| Formula | Space group | Theory | Remark | Result |
|---|---|---|---|---|
| amorphous silicon boron zirconium oxide (B/(Si+B+Zr) = 0.36, Zr/(Si+B+Zr) = 0.06) | - | ML-r2SCAN+rVV10 | a learned potential made the glass | modulus of elasticity in tension 47.7 GPa |
| Ge₁₈Si₁₈Sb₁₄Te₅₀ glass | - | ML-r2SCAN+rVV10 | a learned potential made the glass | modulus of elasticity in tension 23.6 GPa |
| Ir3Tc on amorphous HfO2 | - | ML-r²SCAN | a learned potential made the glass; this method failed a lab check | effective work function (EWF) 4.59 eV |
| AlKSiAs₂ | P1̄ | ML-r2SCAN+rVV10 | - | conduction-band effective mass 0.57 mₑ |